Task: estimate the ML-r2SCAN result for WNi4 deposited on 4H-SiC(0001).
Answer: specific interface energy γi 1.29 J m⁻²